Machine-learning estimates (not calculations).

ML-r²SCAN+rVV10 gives amorphous Zr–Te–Se (48 at.% Zr, 21 at.% Te and 31 at.% Se) (remark: a learned potential made the glass) a tensile modulus of 62 GPa.
ML-r²SCAN with hybrid band edges gives a 4H-SiC channel with a Zr₀.₆Ga₀.₄O₁.₁N₀.₄₇ dielectric (remark: a learned potential made the glass; this method failed a lab check) a conduction-band edge of Zr₀.₆Ga₀.₄O₁.₁N₀.₄₇ above that of 4H-SiC of -0.1 eV.
ML-r²SCAN+rVV10 gives Ni₅GaTe₂ in I4/mmm, tetragonal an estimated electronic band gap of 0.0 eV.
ML-r²SCAN+U predicts that CaLu₂O₄ in P4/mnc, tetragonal has a bulk elastic modulus of 126 GPa.